According to ML-r2SCAN, Sr3(AlO3)2 in Pnnm, no. 58 has a B0 of 103 GPa.
At the ML-r2SCAN, with HSE06's ε∞ level, CdTa2O6 in R3 shows a static k value of 58.7.
According to ML-r2SCAN with HSE06 band edges, a native oxygen interstitial in gadolinium tantalate in C2/c, no. 15 (under the most favorable growth conditions for the defect) (remark: further charges may be stable) has an E_form (EF at midgap) of 2.29 eV.
According to ML-r2SCAN, Tb4GaS3 in Pm-3m, no. 221 (remark: 4f levels left out) has a predicted band-gap energy of 0.00 eV.
According to ML-r2SCAN, TmScO2S in P4mm, no. 99 (remark: without LO-TO splitting) has an ω_max(Γ) of 573 cm-1.
At the ML-DD-RSH-CAM level, aluminum at the magnesium position in ordered Mg0.75Zn0.25O in Cm, no. 8 (remark: further charges may be stable) shows a (+/0) charge transition level above the VBM of 6.33 eV.
According to ML-r2SCAN, Mn6Ga in R-3m, no. 166 has a plasma frequency of 3.13 eV.
According to ML-r2SCAN with HSE06 band edges, YPt3 on CdSe(0001) (remark: this method failed a lab check) has an n-type barrier height of -0.36 eV.
At the ML-r2SCAN level, amorphous iron-germanium-boron (63 at.% Fe, 17 at.% Ge and 20 at.% B) (remark: a learned potential made the glass) shows an energy of formation from the elements of 0.04 eV/atom.
At the ML-r2SCAN level, Mg3Ti4Rh4Cu3Sb7 in R3, no. 146 shows a predicted band-gap energy of 0.51 eV.
At the ML-r2SCAN+rVV10 level, the Ca6InO8(110) surface in Fm-3m, no. 225 shows a workfunction of 4.33 eV.
At the ML model of the study of adsorption in HSE06 (starting from r2SCAN's structures) level, the Ag2ZnSiSeS3(010) surface in Cm, no. 8 shows an adsorption energy E_ads of CO calculated with the HSE06 hybrid functional of -0.37 eV.
According to ML-r2SCAN with HSE06 band edges, a tellurium vacancy defect in ordered MgSe0.75Te0.25 in P-43m, no. 215 (under the most favorable growth conditions for the defect) (remark: further charges may be stable) has an E_form (EF at midgap) of 1.55 eV.
According to ML-HSE06, GdV(PO4)2 in C2, no. 5 has a predicted band-gap energy of 3.27 eV.
At the ML-HSE06 with spin–orbit coupling level, the In0.75Al0.25As/In0.4375Ga0.5625As interface, pseudomorphic on InAs(110) (remark: this method failed a lab check) shows a VBO (first layer relative to the second layer) of -0.22 eV.
According to ML-HSE06, amorphous As27Ge13Te60 (remark: a learned potential made the glass) has a predicted gap without tail states of 1.35 eV.
According to an ML model of a learned potential, amorphous Ga18.2Ta15.5O66.2 has a volumetric mass density of 5.58 g/cm³.
At the ML-r2SCAN level, amorphous Sn26.7Li13.2O60.1 (remark: a learned potential made the glass) shows a static relative permittivity εr of 13.5.
According to ML-r2SCAN, NbGe2 on O-terminated diamond(111) has a specific interfacial energy of -2.57 J m⁻².
At the ML-r2SCAN with HSE06 band edges level, a tellurium vacancy defect in Y3InTe6 in R3, no. 146 (under the most favorable growth conditions for the defect) (remark: further charges may be stable) shows an E_form (EF at midgap) of 1.56 eV.
At the ML-r2SCAN with hybrid band edges level, amorphous Si0.5Ta0.5O1.93N0.21 on InSb (remark: a learned potential made the glass; this method failed a lab check) shows a CBO (insulator relative to the semiconductor) of 2.77 eV.
At the ML-r2SCAN+rVV10 level, Ge18H24CuN2O16Se2 in P-1 shows an E_form of -0.72 eV/atom.
According to ML-r2SCAN+rVV10, amorphous tantalum-indium-antimony-selenium (79 at.% Ta, 8 at.% In, 3 at.% Sb and 10 at.% Se) (remark: a learned potential made the glass) has an energy of formation from the elements of 0.02 eV/atom.
At the ML-r2SCAN level, TiSn2 in Cmcm, no. 63 shows an electrical resistivity at 300 K of 44.6 micro-ohm cm.